Machine-learned estimates follow: all values approximate what the named method would give, and none is a calculation or measurement. Some random noise has been added.

Question: For the dopant-decorated vacancy BiGa3V in silicon, what is the cluster binding energy (isolated neutral vacancy and dopants minus the neutral cluster) in ML-estimated HSE06? Answer: 5.9 eV.
ML-estimated HSE06 | the first-neighbour pair formed by Cr at an interstitial site and an extra Zr atom between lattice sites in Ge (Fd-3m) | binding energy (drop in energy from two distant neutral defects to one neutral pair) | 1.6 eV
For Sb on the Si sublattice directly beside an interstitial Mn atom in SiGe, ordered as zinc blende (the real alloy is random), we find the ML-estimated HSE06 pairing energy (isolated neutral defects minus neutral pair, positive if bound) to be -0.06 eV.
The entry for interstitial Au at the interface of CrGe on Si(111) (remark: an idealized interface) records the ML-estimated r2SCAN minimum segregation energy (interface minus semiconductor interior, at the most favourable site) as -2.0 eV.
Modelling an interstitial H atom at the Si(001) face beneath a layer of Li (remark: an idealized interface) with ML-estimated r2SCAN, one finds that the energy of segregation (dopant at the optimal interface site minus dopant in the semiconductor) is -1.4 eV.
Property: defect-pair binding energy (all species neutral, positive for attraction); system: the Cu_i defect paired with P on the Ce sublattice at nearest-neighbour distance in fluorite CeO2; ML-estimated HSE06 value: about 3.0 eV.
